Machine-learning estimates, not calculations

Calculations on Al (111) on a Ba₃SnO (100) substrate with ML-estimated r2SCAN+rVV10 yield a work of separation (WoS) of 1.31 J m⁻². With ML-estimated r2SCAN+rVV10, we obtain for MgPd (111) on an In (101) substrate a work of separation (WoS) of 2.45 J m⁻².